formula	space group	method	total (electronic + ionic) dielectric constant
HfMoO6Ti	P42nm, No. 102	ML-r²SCAN+U and HSE06	60.3
Ba3HN2O2P	C2/c, No. 15	ML-r²SCAN and HSE06	17.8
La4N2OSe2	C2/m, No. 12	ML-r2SCAN meta-GGA	21.2
Cu2GaPSe2S2	C2	ML-r2SCAN meta-GGA	11.7
C6H4AgN3O3	P-1, No. 2	ML-r2SCAN meta-GGA	5.36
HgMg2O3	P-3m1, No. 164	ML-r²SCAN0	11.7
Be2Nd2O5	P-31c, No. 163	ML-r²SCAN+U+rVV10 and HSE06	22.0
K4O2Rb2S	P-1, No. 2	ML-r²SCAN and r²SCAN+rVV10	8.1
Ca2F16Lu2Na2Pd	P212121, No. 19	ML-r2SCAN meta-GGA	7.4
MnO3Si	P-1, No. 2	ML-r²SCAN+U, with HSE06's ε∞	9.0
Ba2MgSb2	Cmc21, No. 36	ML-HSEsol	15.3
BiKNaO5Ta	P4/nmm, No. 129	ML-r2SCAN meta-GGA	20.1